compound & theory & remark & ρ [g/cm^3] \\
\hline
SnO$_{2}$-SiO$_{2}$ glass (molar ratio 53:47) & ML-r²SCAN+rVV10 & a learned potential made the glass & 4.37 \\
amorphous W34Zn32Si29Sn5 oxide & ML-r²SCAN+rVV10 & a learned potential made the glass & 4.87 \\
In$_{12}$Sn$_{8}$As$_{15}$Se$_{65}$ glass (at.%) & ML-r²SCAN+rVV10 & a learned potential made the glass & 4.93 \\
glassy Fe$_{37}$Ir$_{30}$Ti$_{8}$B$_{25}$ (at.%) & ML-DFT (r2SCAN) & a learned potential made the glass & 11.61 \\
Si$_{0.93}$La$_{0.07}$O$_{1.04}$N$_{0.61}$ glass & ML-r²SCAN+rVV10 & a learned potential made the glass & 2.95 \\
amorphous Fe64Co22B11Si3 & ML-DFT (r2SCAN) & a learned potential made the glass & 7.64 \\
SiO$_{2}$–Y$_{2}$O$_{3}$–Al$_{2}$O$_{3}$ glass (87.6 mol% SiO$_{2}$, 7.9 mol% Y$_{2}$O$_{3}$, 4.5 mol% Al$_{2}$O$_{3}$) & ML-r²SCAN+rVV10 & a learned potential made the glass & 2.71 \\
amorphous Si50La39Zr11 oxynitride with 62% N & ML-r²SCAN+rVV10 & a learned potential made the glass & 4.89 \\